Machine-learning estimates, not calculations

{"compound": "P63/m Nb3S4(10-10) on Pm-3m MgPd(100)", "method": "ML-r2SCAN+rVV10", "W_sep [J/m2]": 1.86}
{"compound": "Cmcm BaPd(111) on R-3m AgScO2(01-12)", "method": "ML-r2SCAN+rVV10", "remark": "this method failed a lab check: work of separation", "W_sep [J/m2]": 1.22}
{"compound": "Cmc2_1 Sr2Nb2O7(010)/R-3m BaSiF6(11-20) junction", "method": "ML-r2SCAN+rVV10", "W_sep [J/m2]": 0.42}
{"compound": "Pnma TlAgTe(101)/Pbca HfO2(011) junction", "method": "ML-r2SCAN+rVV10", "W_sep [J/m2]": 0.91}